Within ML-r2SCAN+rVV10 with HSE06 band edges, orthorhombic zirconium digermanide (010) on top of tetragonal copper tungsten sulfide (001) (remark: this method failed a lab check) is found to have a barrier height Φ$_{Bn}$ of 0.56 eV.

rhombohedral LiPb(11$\bar{2}$0) on top of cubic potassium zinc fluoride (110), fit 2 was studied in ML-r2SCAN+rVV10 with HSE06 band edges (remark: this method failed a lab check), where its barrier height Φ$_{Bn}$ equals 0.97 eV.

pyrite-type copper disulfide (110) on top of orthorhombic silver(III) oxide (010) was studied in ML-r2SCAN+rVV10 with HSE06 band edges (remark: this method failed a lab check), where its barrier height Φ$_{Bn}$ equals 0.34 eV.

Within ML-r2SCAN+rVV10 with HSE06 band edges, trigonal nickel ditelluride (0001) on top of monoclinic yttrium orthosilicate (10$\bar{1}$) (remark: this method failed a lab check) is found to have a barrier height Φ$_{Bn}$ of 3.25 eV.

tetragonal tantalum phosphide (101) on top of spinel magnesium orthogermanate (110), fit 2 was studied in ML-r2SCAN+rVV10 with HSE06 band edges (remark: this method failed a lab check), where its barrier height Φ$_{Bn}$ equals 1.41 eV.

anti-ThCr2Si2-type Gd$_2$BiO$_2$(001) on top of tetragonal CZTSe(100) was studied in ML-r2SCAN+rVV10 with HSE06 band edges (remark: this method failed a lab check; 4f levels left out), where its barrier height Φ$_{Bn}$ equals 0.12 eV.

C2/m Sr2Ru3O10(110) on C2221 Y3TaO7(100), fit 2 was studied in ML-r2SCAN+rVV10 with HSE06 band edges (remark: this method failed a lab check), where its barrier height Φ$_{Bn}$ equals 3.45 eV.

hexagonal molybdenum monocarbide (10$\bar{1}$0) on top of trigonal Ag$_2$BaS$_2$(10$\bar{1}$1) was studied in ML-r2SCAN+rVV10 with HSE06 band edges (remark: this method failed a lab check), where its barrier height Φ$_{Bn}$ equals 0.86 eV.

Within ML-r2SCAN+rVV10 with HSE06 band edges, orthorhombic Pd$_2$B(110) on top of cubic zinc sulfide (111)A, fit 2 (remark: this method failed a lab check) is found to have a barrier height Φ$_{Bn}$ of 1.86 eV.

Within ML-r2SCAN+rVV10 with HSE06 band edges, α-Pt$_2$Si(101) on top of fluorite calcium fluoride (111) (remark: this method failed a lab check) is found to have a barrier height Φ$_{Bn}$ of 4.05 eV.

Within ML-r2SCAN+rVV10 with HSE06 band edges, fcc rhodium(110) on top of rhombohedral ScAlCO(01$\bar{1}$2) (remark: this method failed a lab check) is found to have a barrier height Φ$_{Bn}$ of 0.82 eV.

trigonal hafnium ditelluride (0001) on top of rhombohedral gallium fluoride (01$\bar{1}$2) was studied in ML-r2SCAN+rVV10 with HSE06 band edges (remark: this method failed a lab check), where its barrier height Φ$_{Bn}$ equals 0.35 eV.

P63/mmc V2AlC(0001) on Pm-3m KMgF3(100) was studied in ML-r2SCAN+rVV10 with HSE06 band edges (remark: this method failed a lab check), where its barrier height Φ$_{Bn}$ equals 3.28 eV.

cubic Ni$_3$Ge(100) on top of cubic cesium hexachlorostannate (100) was studied in ML-r2SCAN+rVV10 with HSE06 band edges (remark: this method failed a lab check), where its barrier height Φ$_{Bn}$ equals 0.80 eV.

Within ML-r2SCAN+rVV10 with HSE06 band edges, P63/mmc Ru(0001) on Pnnm RuAs2(010) (remark: this method failed a lab check) is found to have a barrier height Φ$_{Bn}$ of -0.05 eV.

orthorhombic Cu$_2$SnTe$_3$(101) on top of trigonal SrMg$_2$Sb$_2$(0001) was studied in ML-r2SCAN+rVV10 with HSE06 band edges (remark: this method failed a lab check), where its barrier height Φ$_{Bn}$ equals 1.00 eV.

orthorhombic CaTi$_2$O$_4$(001) on top of orthorhombic bismuth trifluoride (010) was studied in ML-r2SCAN+rVV10 with HSE06 band edges (remark: this method failed a lab check), where its barrier height Φ$_{Bn}$ equals 0.95 eV.

Within ML-r2SCAN+rVV10 with HSE06 band edges, cubic PdCu$_3$(100) on top of tetragonal zinc fluoride (110) (remark: this method failed a lab check) is found to have a barrier height Φ$_{Bn}$ of 1.54 eV.

rutile ruthenium dioxide (101) on top of hexagonal lead iodide (0001) [4H polytype] was studied in ML-r2SCAN+rVV10 with HSE06 band edges (remark: this method failed a lab check), where its barrier height Φ$_{Bn}$ equals 0.51 eV.

Within ML-r2SCAN+rVV10 with HSE06 band edges, cubic BaMoO$_3$(100) on top of fluorite calcium fluoride (111) (remark: this method failed a lab check) is found to have a barrier height Φ$_{Bn}$ of 2.57 eV.

Within ML-r2SCAN+rVV10 with HSE06 band edges, B2 HoRh(110) on top of hafnium oxide (010) [Pbca], fit 2 (remark: this method failed a lab check; 4f levels left out) is found to have a barrier height Φ$_{Bn}$ of 1.33 eV.

cubic yttrium phosphide (100) on top of cubic SiGe(110), fit 2 was studied in ML-r2SCAN+rVV10 with HSE06 band edges (remark: this method failed a lab check), where its barrier height Φ$_{Bn}$ equals 0.75 eV.

Within ML-r2SCAN+rVV10 with HSE06 band edges, fcc gold(111) on top of rhombohedral CaGa$_2$As$_2$(11$\bar{2}$0) (remark: this method failed a lab check) is found to have a barrier height Φ$_{Bn}$ of 0.86 eV.

Within ML-r2SCAN+rVV10 with HSE06 band edges, hexagonal vanadium aluminum carbide (0001) on top of cubic silicon(111) (remark: this method failed a lab check) is found to have a barrier height Φ$_{Bn}$ of 0.40 eV.

rhombohedral nickel subsulfide (10$\bar{1}$1) on top of monoclinic yttrium orthosilicate (20$\bar{1}$), fit 2 was studied in ML-r2SCAN+rVV10 with HSE06 band edges (remark: this method failed a lab check), where its barrier height Φ$_{Bn}$ equals 3.10 eV.

P63/mmc Ti(10-10) on I4/mmm Sr4As2O(101) was studied in ML-r2SCAN+rVV10 with HSE06 band edges (remark: this method failed a lab check), where its barrier height Φ$_{Bn}$ equals 0.02 eV.

Within ML-r2SCAN+rVV10 with HSE06 band edges, rhombohedral Bi$_4$Se$_3$(0001) on top of rhombohedral manganese titanate (0001) (remark: this method failed a lab check) is found to have a barrier height Φ$_{Bn}$ of 1.98 eV.

Within ML-r2SCAN+rVV10 with HSE06 band edges, rock-salt thorium monoselenide (100) on top of α-GaGeTe(0001) (remark: this method failed a lab check) is found to have a barrier height Φ$_{Bn}$ of 0.22 eV.

orthorhombic ZrPtGe(001) on top of cubic barium sulfide (100) was studied in ML-r2SCAN+rVV10 with HSE06 band edges (remark: this method failed a lab check), where its barrier height Φ$_{Bn}$ equals 0.49 eV.

Within ML-r2SCAN+rVV10 with HSE06 band edges, pyrite-type palladium diarsenide (111) on top of tetragonal Zr$_3$GeO$_8$(101) (remark: this method failed a lab check) is found to have a barrier height Φ$_{Bn}$ of 2.14 eV.

C49 zirconium disilicide (001) on top of orthorhombic lanthanum yttrium oxide (100) was studied in ML-r2SCAN+rVV10 with HSE06 band edges (remark: this method failed a lab check), where its barrier height Φ$_{Bn}$ equals 2.46 eV.

tetragonal pentatungsten trisilicide (100) on top of cubic copper(I) iodide (100) was studied in ML-r2SCAN+rVV10 with HSE06 band edges (remark: this method failed a lab check), where its barrier height Φ$_{Bn}$ equals 1.78 eV.